Estimated by a model fitted to DFT

At the surrogate r²SCAN+rVV10 level, Pnma NiSi(011) on Fm-3m Ni(111) shows a W$_{sep}$ of 3.79 J m-2.
At the surrogate r²SCAN+rVV10 level, cubic NiAl(110) on cubic ScSe(100) shows a W$_{sep}$ of 1.52 J m-2.
According to surrogate r²SCAN+rVV10, 1T-PtTe$_2$(0001) on cubic KZnF$_3$(100) (remark: this method failed a lab check: work of separation) has a W$_{sep}$ of 0.37 J m-2.
At the surrogate r²SCAN+rVV10 level, orthorhombic Ag$_2$BaSnS$_4$(001) on β-CdUO$_4$(010) shows a W$_{sep}$ of 0.48 J m-2.